Mg(0001)–SnO2-terminated BaSnO3(001) (cubic perovskite type) interface by ML-r²SCAN+rVV10 (remark: this method failed a lab check) => ideal work of separation 2.2 J/m^2
Hf(0001) on C-ended Ti3AlC(001) (antiperovskite structure) by ML-r²SCAN+rVV10 (remark: this method failed a lab check) => ideal work of separation 3.8 J/m^2
CuPd(110)–LiYF4(112) (scheelite type) interface by ML-r²SCAN+rVV10 (remark: this method failed a lab check) => ideal work of separation 0.5 J/m^2
Sr(111)–Pd2Si(10−11) (Fe2P type) interface by ML-r²SCAN+rVV10 (remark: this method failed a lab check) => ideal work of separation 2.2 J/m^2
CuPd(110)–Sr-terminated SrMoO3(001) (cubic perovskite type) interface by ML-r²SCAN+rVV10 (remark: this method failed a lab check) => ideal work of separation 1.5 J/m^2
Na(110)–LiNbO3(11−20) (lithium niobate type) interface by ML-r²SCAN+rVV10 (remark: this method failed a lab check) => ideal work of separation 0.8 J/m^2
Pd(111) on MgSiN2(100) (β-NaFeO2 structure) by ML-r²SCAN+rVV10 (remark: this method failed a lab check) => ideal work of separation 2.4 J/m^2
In(101)–C(110) (diamond structure) interface by ML-r²SCAN+rVV10 (remark: this method failed a lab check) => ideal work of separation 2.5 J/m^2
Ga(010)–MgWO4(−111) (wolframite type) interface by ML-r²SCAN+rVV10 (remark: this method failed a lab check) => ideal work of separation 0.6 J/m^2
In(101)–SrMoO3(110) (cubic perovskite type) interface by ML-r²SCAN+rVV10 (remark: this method failed a lab check) => ideal work of separation 1.0 J/m^2
Cu(111) on TaB(101) (CrB structure) by ML-r²SCAN+rVV10 (remark: this method failed a lab check) => ideal work of separation 3.6 J/m^2
TiN(001)–KCl(001) (rock salt type) interface by ML-r²SCAN+rVV10 (remark: this method failed a lab check) => ideal work of separation 0.3 J/m^2
Pd(001) on VB(101) (CrB structure) by ML-r²SCAN+rVV10 (remark: this method failed a lab check) => ideal work of separation 4.4 J/m^2
Cr(110)–Pb-terminated PbTiO3(100) (tetragonal perovskite type) interface by ML-r²SCAN+rVV10 (remark: this method failed a lab check) => ideal work of separation 1.3 J/m^2
Ir(001)–Sc2Si2O7(110) (thortveitite type) interface by ML-r²SCAN+rVV10 (remark: this method failed a lab check) => ideal work of separation 1.3 J/m^2
Cu(001)–Re-terminated ReB2(0001) (rhenium diboride type) interface by ML-r²SCAN+rVV10 (remark: this method failed a lab check) => ideal work of separation 4.1 J/m^2
CuAu(101)–TaN(10−10) (tungsten carbide structure) interface by ML-r²SCAN+rVV10 (remark: this method failed a lab check) => ideal work of separation 1.7 J/m^2
Ga(010)–YAlO3(100) (orthorhombic perovskite type) interface by ML-r²SCAN+rVV10 (remark: this method failed a lab check) => ideal work of separation 1.1 J/m^2
Sb(0001)–HfC(001) (rock salt type) interface by ML-r²SCAN+rVV10 (remark: this method failed a lab check) => ideal work of separation 0.7 J/m^2
Pb(111) on NaF(001) (rock salt structure) by ML-r²SCAN+rVV10 (remark: this method failed a lab check) => ideal work of separation 0.3 J/m^2
Ni(001)–B-terminated W2B(001) (CuAl2 type) interface by ML-r²SCAN+rVV10 (remark: this method failed a lab check) => ideal work of separation 4.9 J/m^2
Cu(111)–SrMoO4(112) (scheelite type) interface by ML-r²SCAN+rVV10 (remark: this method failed a lab check) => ideal work of separation 0.7 J/m^2
NiAl(110)–Pt2Si(101) (ThH2 type) interface by ML-r²SCAN+rVV10 (remark: this method failed a lab check) => ideal work of separation 2.9 J/m^2
Rh(001) on MoN(0001) (δ-MoN structure) by ML-r²SCAN+rVV10 (remark: this method failed a lab check) => ideal work of separation 3.9 J/m^2